Values estimated by a neural network for known or invented materials (not calculations):

crystal & space group & functional & energy separation to the next conduction band [eV] \\
\hline
Cs2RbTlF4 & P2/m & ML-r2SCAN & 0.79 \\
LiIn2AsTe2 & I-4m2 & ML-r²SCAN+rVV10 & 1.04 \\
Rb16HfSe7I42Cl6 & C2/c & ML-r²SCAN+rVV10 & 0.03 \\
LaH2AsO4 & C2/m & ML-r2SCAN & 0.36 \\